Estimates, from a fitted model

For each compound: ML-estimated heat of formation [eV/atom]; ML-estimated characteristic Debye temperature [K]
La$_{3}$Ga$_{5}$O$_{12}$ -2.85, 452
SnGeO4 -1.96, 614
EuFO -3.81, 358
Mg$_{3}$Te$_{2}$F$_{2}$ (I2$_{1}$3, cubic) -2.11, 291
YbGaO3 -3.05, 481
InAgSn$_{2}$ -0.03, 155
Cs2KCeCl6 -2.48, 167
Na$_{2}$SrO$_{2}$ -2.15, 462
KAs$_{8}$Rh$_{5}$ -0.47, 315
La3YCu6Si3O18 -2.53, 439
B$_{3}$CsF$_{10}$ -3.10, 193
C$_{8}$EuH$_{2}$S$_{12}$ -0.08, 210
Sr3Mg11 -0.07, 307
Zn2Sb3O8 -1.64, 352
Ni$_{2}$Os$_{2}$O$_{7}$ -1.18, 469
Tl5Se3 -0.32, 99.1